Estimated by a model fitted to DFT

| formula | method | work of separation per unit area [J/m^2] |
|---|---|---|
| LaSn3(100) (Pm-3m)/TiSi2(111) (Fddd) | ML-r2SCAN+rVV10 | 1.83 |